Formula & Functional & Remark & Work of separation [J/m²] \\
\hline
Ba$_3$As$_{14}$(011) on top of InVO$_4$(010) & ML-r2SCAN+rVV10 & this method failed a lab check & 0.75 \\
BiS$_2$(10-1) on top of TiO$_2$(100) (P4$_2$/mnm) & ML-r2SCAN+rVV10 & this method failed a lab check & 0.45 \\
C2/c YNbO4(010) on Pm-3m BaSnO3(100) & ML-r2SCAN+rVV10 & this method failed a lab check & 1.39 \\
CaF$_2$(110) on top of K$_2$Te(110) & ML-r2SCAN+rVV10 & this method failed a lab check & 0.49 \\